monoclinic ErHfSc₃B₈O₂₀ (No. 15) by ML-r2SCAN -> K0 167 GPa